Machine-learning estimates

amorphous Ga59Ti24Mg17 oxide by ML-r²SCAN (remark: a learned potential made the glass) → formation energy per atom -2.6 eV per atom
amorphous Te-Se-Ge-Sb (8 at.% Se, 5 at.% Ge and 2 at.% Sb, balance Te) by ML-r2SCAN+D3 (remark: a learned potential made the glass) → formation energy per atom 0.1 eV per atom